Estimates for ideal, clean interfaces

1. TiB2 (0001) covered by TaB (001): surrogate r²SCAN+rVV10 work of separation 5.14 J/m²
2. K3OI (100) covered by NaAlF4 (010): surrogate r²SCAN+rVV10 work of separation 0.7 J/m²
3. monoclinic BiVO4 (11-1) covered by hexagonal Co (0001): surrogate r²SCAN+rVV10 (remark: this method failed a lab check: work of separation) work of separation 1.15 J/m²
4. film of Rh (001) on K-terminated cubic perovskite-type KMgF3 (001): surrogate r²SCAN+rVV10 (remark: this method failed a lab check: a work of adhesion's change between two substrates) work of separation 0.41 J/m²
5. Ni2B (101) covered by ScNi2 (100): surrogate r²SCAN+rVV10 work of separation 4.05 J/m²
6. Fm-3m HgF2(110) on R-3m Sr2NBr(10-14): surrogate r²SCAN+rVV10 work of separation 1.95 J/m²
7. KMgF3 (100) covered by Zn3P2 (100): surrogate r²SCAN+rVV10 work of separation 0.49 J/m²
8. Cr2O3 (0001) covered by monoclinic MoO2 (10-1): surrogate r²SCAN+rVV10 (remark: this method failed a lab check: work of separation) work of separation 1.03 J/m²
9. Bi2O2S (110) covered by Ar (111): surrogate r²SCAN+rVV10 work of separation 0.16 J/m²
10. In (110) covered by Ir3Si (001): surrogate r²SCAN+rVV10 work of separation 3.4 J/m²
11. Fm-3m InTe(100) on I4/mcm Fe2B(001): surrogate r²SCAN+rVV10 work of separation 2.45 J/m²
12. CaHI (001) covered by YPtSb (100): surrogate r²SCAN+rVV10 work of separation 0.4 J/m²